These calculated values have been blurred a little, so none is exact

{"formula": "HfO2", "sg": "Pca21", "case": "N on O's site next to Sc on Hf's site", "xc": "approximate hybrid DFT (HSE06)", "binding energy (N_O^{••••} + Sc_Hf′ ⇌ (N_O-Sc_Hf)^{•••}, energy released on pairing) [eV]": 1.75}
{"formula": "3C-SiC", "case": "N_C-P_Si associate", "xc": "approximate hybrid DFT (HSE06)", "binding energy (Fermi energy at mid-gap, energy released on pairing) [eV]": -0.82}